Q: What does ML-DD-RSH-CAM give for carbon replacing gallium in monoclinic gallium(III) sulfide (Cc) (remark: further charges may be stable)?
A: The (+/0) level relative to the valence band maximum is 1.8 eV.

Task: estimate the ML-r2SCAN+rVV10 with HSE06 band edges result for Si on Ga's site in Ag2GaAlSe4 (I-4) (remark: further charges may be stable).
Answer: (+/0) level relative to the valence band maximum 1.9 eV

Task: estimate the ML-r2SCAN with HSE06 band edges result for arsenic replacing silicon in rhombohedral silicon oxide phosphate (R-3) (remark: further charges may be stable).
Answer: (+/0) level relative to the valence band maximum 4.0 eV

Q: What does ML-HSE06 give for tungsten replacing niobium in monoclinic Ca2LaNbO6 (Pc) (remark: further charges may be stable)?
A: The (+/0) level relative to the valence band maximum is 3.9 eV.

Task: estimate the ML-DD-RSH-CAM result for chlorine replacing oxygen in tetragonal lead(II) oxide (P4/nmm) (remark: further charges may be stable).
Answer: (+/0) level relative to the valence band maximum 2.3 eV

Q: What does ML-r2SCAN with HSE06 band edges give for the hydrogen interstitial in orthorhombic InMoO3 (Pnma) (remark: further charges may be stable)?
A: The (+/0) level relative to the valence band maximum is 1.6 eV.

Q: What does ML-HSE06 give for the nitrogen vacancy in rhombohedral ordered Al0.5Ga0.5N (R3m) (remark: further charges may be stable)?
A: The (+/0) level relative to the valence band maximum is 3.5 eV.

Q: What does ML-HSE06 give for aluminum replacing zinc in trigonal ordered ZnSe0.5S0.5 (P3m1) (remark: further charges may be stable)?
A: The (+/0) level relative to the valence band maximum is 2.6 eV.

Task: estimate the ML-HSE06 result for silicon replacing oxygen in tetragonal Ge2O(SeO4) (P-42_1c) (remark: further charges may be stable).
Answer: (+/0) level relative to the valence band maximum 2.1 eV

Task: estimate the ML-HSE06 result for O on N's site in Li3BN2 (P21/c) (remark: further charges may be stable).
Answer: (+/0) level relative to the valence band maximum 3.4 eV

Task: estimate the ML-HSE06 result for Co on Te's site in BaCaTe4 (P4/nbm) (remark: further charges may be stable).
Answer: (+/0) level relative to the valence band maximum 0.0 eV

Q: What does ML-HSE06 give for oxygen replacing magnesium in trigonal BaMg5As4 (P-3m1) (remark: further charges may be stable)?
A: The (+/0) level relative to the valence band maximum is 0.2 eV.

Task: estimate the ML-HSE06 result for zinc replacing copper in tetragonal barium copper sulfur fluoride (P4/nmm) (remark: further charges may be stable).
Answer: (+/0) level relative to the valence band maximum 2.3 eV

Q: What does ML-r2SCAN with HSE06 band edges give for interstitial O in InAlO3 (R-3) (remark: further charges may be stable)?
A: The (+/0) level relative to the valence band maximum is 1.1 eV.

Q: What does ML-HSE06 give for dysprosium replacing strontium in hexagonal Sr4Nb2O9 (P6_3/m) (remark: further charges may be stable; 4f levels left out)?
A: The (+/0) level relative to the valence band maximum is 4.4 eV.

Q: What does ML-r2SCAN with HSE06 band edges give for O on N's site in MgHfN2 (I41/amd) (remark: further charges may be stable)?
A: The (+/0) level relative to the valence band maximum is 1.8 eV.

Task: estimate the ML-r2SCAN with HSE06 band edges result for an oxygen interstitial in orthorhombic Ca2BiO2(AsO4) (Cmc2_1) (remark: further charges may be stable).
Answer: (+/0) level relative to the valence band maximum 0.6 eV

Q: What does ML-DD-RSH-CAM give for vanadium replacing nickel in tetragonal Hf2Ni2GaBi (I-42d) (remark: further charges may be stable)?
A: The (+/0) level relative to the valence band maximum is 0.2 eV.

Task: estimate the ML-HSE06 result for holmium replacing strontium in tetragonal SrMg3TiN4 (I4_1/a) (remark: further charges may be stable; 4f levels left out).
Answer: (+/0) level relative to the valence band maximum 3.1 eV

Q: What does ML-HSE06 give for europium replacing scandium in monoclinic Hg2ScNbO6 (P2_1/c) (remark: further charges may be stable)?
A: The (+/0) level relative to the valence band maximum is 0.6 eV.

Q: What does ML-r2SCAN with HSE06 band edges give for an oxygen interstitial in monoclinic NaNdO2 (C2/c) (remark: further charges may be stable; 4f levels left out)?
A: The (+/0) level relative to the valence band maximum is 0.6 eV.

Q: What does ML-r2SCAN with HSE06 band edges give for silicon replacing aluminum in hexagonal AlTlGa2O5 (P6_3) (remark: further charges may be stable)?
A: The (+/0) level relative to the valence band maximum is 4.2 eV.

Q: What does ML-DD-RSH-CAM give for Sn on Bi's site in DyBi2O4I (P4/mmm) (remark: further charges may be stable; 4f levels left out)?
A: The (+/0) level relative to the valence band maximum is 1.2 eV.

Q: What does ML-r2SCAN+rVV10 with HSE06 band edges give for a gallium interstitial in trigonal Ga2GeAs3 (P3) (remark: further charges may be stable)?
A: The (+/0) level relative to the valence band maximum is 1.1 eV.

Q: What does ML-DD-RSH-CAM give for praseodymium replacing lead in orthorhombic As4Pb3Se13 (Pmn2_1) (remark: further charges may be stable; 4f levels left out)?
A: The (+/0) level relative to the valence band maximum is 1.6 eV.

Task: estimate the ML-r2SCAN with HSE06 band edges result for aluminum replacing zinc in triclinic Ba2ZnTeO6 (P-1) (remark: further charges may be stable).
Answer: (+/0) level relative to the valence band maximum 3.2 eV

Task: estimate the ML-HSE06 result for niobium replacing titanium in tetragonal Sm2Ti2O5S2 (I4/mmm) (remark: further charges may be stable; 4f levels left out).
Answer: (+/0) level relative to the valence band maximum 1.9 eV

Q: What does ML-r2SCAN with HSE06 band edges give for the iron vacancy in orthorhombic Li9In2FeN6 (Cmc2_1) (remark: further charges may be stable)?
A: The (+/0) level relative to the valence band maximum is 1.5 eV.

Q: What does ML-HSE06 give for Cr on Lu's site in LuVO4 (I41/a) (remark: further charges may be stable)?
A: The (+/0) level relative to the valence band maximum is 0.7 eV.

Task: estimate the ML-r2SCAN with HSE06 band edges result for the oxygen vacancy in orthorhombic Bi2O2(SeO3) (Aem2) (remark: further charges may be stable).
Answer: (+/0) level relative to the valence band maximum 2.3 eV

Task: estimate the ML-HSE06 result for the oxygen vacancy in tetragonal Tm2Ag2O2TeSe (P4mm) (remark: further charges may be stable; 4f levels left out).
Answer: (+/0) level relative to the valence band maximum 1.4 eV

Q: What does ML-HSE06 give for zirconium on a lattice site in trigonal tellurium (P3_121) (remark: further charges may be stable)?
A: The (+/0) level relative to the valence band maximum is 0.4 eV.